Output of a DFT surrogate for possibly hypothetical materials (not calculations)

Within ML-DFT (r2SCAN), the (011) surface of SnZr₂Ca₃NaN₉ [Imm2, #44] is found to have an ionization potential (IP) of 3.3 eV.
Within ML-DFT (r2SCAN), the (131) surface of GaIn₂Ta₃O₁₂ [Cmmm, #65] is found to have an ionization potential (IP) of 7.2 eV.
The (111) surface of Na3InS3 [C2/c] was studied in ML-DFT (r2SCAN), where its ionization potential (IP) equals 4.7 eV.
The (100) surface of HfRb₂BF₉ [Fd3̄m, #227] was studied in ML-DFT (r2SCAN), where its ionization potential (IP) equals 8.7 eV.
The (011) surface of Ga₂PtCaO₅ [P2₁2₁2₁, #19] was studied in ML-DFT (r2SCAN), where its ionization potential (IP) equals 4.9 eV.
Within ML-DFT (r2SCAN), the (100) surface of CaSrSi [Pnma, #62] is found to have an ionization potential (IP) of 2.2 eV.
The (21̄1̄6) surface of MnHgTe₃O₁₂ [R3̄, #148] was studied in ML-r2SCAN+rVV10, where its ionization potential (IP) equals 7.4 eV.
The (221) surface of GeIF₃ [Cmc2₁, #36] was studied in ML-r2SCAN+rVV10, where its ionization potential (IP) equals 7.6 eV.
The (0001) surface of ThNF [R-3m] was studied in ML-r2SCAN+rVV10, where its ionization potential (IP) equals 4.3 eV.
The (001) surface of Mg2Ta2W3N8 [Cmcm] was studied in ML-r2SCAN+rVV10, where its ionization potential (IP) equals 3.7 eV.
The (111) surface of elpasolite cesium sodium indium chloride was studied in ML-r2SCAN+rVV10, where its ionization potential (IP) equals 6.1 eV.
Within ML-DFT (r2SCAN), the (021) surface of InNaTeSe [Cc, #9] is found to have an ionization potential (IP) of 5.4 eV.
Within ML-DFT (r2SCAN), the (010) surface of ScMoB₂O₆ [C2/c, #15] is found to have an ionization potential (IP) of 5.1 eV.
The (0001) surface of ReZrCsN₄ [R3̄m, #166] was studied in ML-r2SCAN+rVV10, where its ionization potential (IP) equals 3.7 eV.
The (001) surface of GeO₄S [Pnma, #62] was studied in ML-r2SCAN+rVV10, where its ionization potential (IP) equals 7.5 eV.
Within ML-DFT (r2SCAN), the (100) surface of MnCe₂Te₄ [P2₁, #4] is found to have an ionization potential (IP) of 4.8 eV.